Machine-learning estimates, not calculations

ML-estimated HSE06 gives the Ta_Hf-Cu_i pair in monoclinic HfO2 (remark: shallow levels aren't counted) a E_C − ε(0/-1) of 0.85 eV.